Estimated by a model fitted to DFT

hexagonal AuSn (0001) on B2 ErMg (100) by estimated r²SCAN+rVV10 → work of separation 3.35 J/m²
CsCl-type SmRh (111) on orthorhombic Sc2Te3 (001) by estimated r²SCAN+rVV10 (remark: this method failed a lab check: work of separation) → work of separation 1.76 J/m²
rhombohedral NaScO2 (10-14) on cubic GaP (110) by estimated r²SCAN+rVV10 → work of separation 0.46 J/m²
orthorhombic BaPd (111) on cubic HfRu (110) by estimated r²SCAN+rVV10 → work of separation 2.22 J/m²
hexagonal Zr (10-11) on chalcopyrite AgAlTe2 (101) by estimated r²SCAN+rVV10 (remark: this method failed a lab check: work of separation) → work of separation 2.09 J/m²
tetragonal Si3Ge (110) [diamond structure (100)] on mullite-type Bi2Al4O9 (001) by estimated r²SCAN+rVV10 → work of separation 1.98 J/m²
tetragonal Ti5Si4 (001) on tetragonal Y2Ge2O7 (001) by estimated r²SCAN+rVV10 (remark: this method failed a lab check: work of separation) → work of separation 1.9 J/m²
cubic LaRh2 (111) on cubic YMg (111) by estimated r²SCAN+rVV10 → work of separation 3.33 J/m²
rhombohedral PdCoO2 (0001) on fcc Al (110) by estimated r²SCAN+rVV10 → work of separation 4.94 J/m²
monoclinic NbSb2 (20-1) on orthorhombic PbCl2 (001) by estimated r²SCAN+rVV10 (remark: this method failed a lab check: work of separation) → work of separation 0.42 J/m²
P21/c MoO2(100) on R-3m PdCoO2(0001) by estimated r²SCAN+rVV10 → work of separation 2.93 J/m²
hexagonal Pd2Si (10-10) on orthorhombic ScSi (111) by estimated r²SCAN+rVV10 → work of separation 2.89 J/m²